Surrogate-model predictions

When CaMg₂Bi₂(0001) (P3̄m1) covered by InAs(110) (F4̄3m) is calculated with surrogate r2SCAN+rVV10, the work of separation is 0.7 J/m².